Estimated by a model fitted to DFT

## monoclinic HfO2, Bi interstitial with charge +1
surrogate r2SCAN results
migration barrier: 2.1 eV

## cubic In2O3, B on In's site next to interstitial N
ML-estimated HSE06 results
remark: shallow levels aren't counted
ε(+1/0) − E_V: 2.13 eV

## cuprite Cu2O, B interstitial with charge -1
ML-predicted r2SCAN results
hopping barrier for long-range diffusion: 1.15 eV

## monoclinic Ga2O3, 1NN complex of a single Li atom replacing Ga with substitutional Cd on the Ga site
ML-HSE06 results
binding energy with the Fermi level at the conduction band's bottom: -0.78 eV